* CuS4 (#92): ML-HSE06 estimated E_gap 1.54 eV
* MgBa3Te2Se2 (#44), Te antisite on the Mg site: ML-HSE06 (remark: further charges may be stable) ε(+/0) − Ev 0.65 eV